BaZrTiN3 (space group R3, rhombohedral) / ML-r2SCAN / formation energy: -1.57 eV per atom
Ba4Au3Bi (space group Pmm2, orthorhombic) / ML-r2SCAN+rVV10 / formation energy: -0.85 eV per atom
CdSn2Sb2 (space group R-3m, rhombohedral) / ML-r2SCAN+rVV10 / formation energy: 0.02 eV per atom
RbBeRhSe3 (space group Cmcm, orthorhombic) / ML-rev-vdW-DF2 / formation energy: -0.72 eV per atom